Estimates for ideal, clean interfaces

[estimated r2SCAN+rVV10] orthorhombic Ru2Si(010)/orthorhombic ZnSiN2(010) interface (remark: this method failed a lab check: work of separation): work of separation = 2.59 J/m²
[estimated r2SCAN+rVV10] P-1 CaGe2O5(10-1) on P63mc GaN(11-20): work of separation = 1.35 J/m²
[estimated r2SCAN+rVV10] W(100) [Im-3m]/tetragonal YSi2(101) interface: work of separation = 4.51 J/m²
[estimated r2SCAN+rVV10] cubic LaRu2(111)/cubic YMg(110) interface: work of separation = 2.14 J/m²
[estimated r2SCAN+rVV10] hexagonal MnBi(10-10)/orthorhombic BaPd(010) interface: work of separation = 1.07 J/m²
[estimated r2SCAN+rVV10] cubic Pd3Sn(100)/cubic LiAlSi(110) interface (remark: this method failed a lab check: work of separation): work of separation = 3.38 J/m²
[estimated r2SCAN+rVV10] tetragonal W5Si3(110)/orthorhombic Sn2S3(001) interface (remark: this method failed a lab check: work of separation): work of separation = 2.29 J/m²
[estimated r2SCAN+rVV10] Fm-3m Pd(100) on R-3m NaInS2(10-11) (remark: this method failed a lab check: work of separation): work of separation = 1.67 J/m²